Surrogate-model predictions

Crystal & Symmetry & System & Functional & Eb (n-type limit, EF = Ec, positive = bound) [eV] \\
\hline
monoclinic HfO2 & P2_1/c & Co_i–Fe_i center & estimated DFT-HSE06 & 0.33 \\